Neural-network predictions for possibly hypothetical materials (not simulated directly)

ML-r2SCAN+rVV10 run on monoclinic Mg₃Al₂CdNiS₇ (space group No. 6) finished: E-modulus = 63 GPa
ML-r2SCAN run on HfSrO (space group C2/m) finished: DOS at the Fermi level = 0.304 per eV per atom